Estimates from a network trained on simulations for real and hypothetical materials (not calculations).

Formula & Method & Remark & Threshold shift [V] \\
\hline
amorphous SiO2/HfO2 with an oxide layer of 75% Ti and 25% B & ML-r2SCAN & a learned potential made the glass; this method failed a lab check; the HfO2 is largely crystalline & -0.10 \\
a-SiO₂/a-HfO₂ heterostructure with a ternary oxide interlayer of 75 cation% Li and 25 cation% Al & ML-r2SCAN & a learned potential made the glass; this method failed a lab check; the HfO2 is largely crystalline & -0.67 \\
amorphous SiO2/HfO2 with an oxide layer of 75% Pm and 25% Ga & ML-r2SCAN & a learned potential made the glass; this method failed a lab check; the HfO2 is largely crystalline & -0.44 \\
amorphous SiO2/HfO2 with an oxide layer of 50% Ca and 50% Pr & ML-r2SCAN & a learned potential made the glass; this method failed a lab check; the HfO2 is largely crystalline & -0.78 \\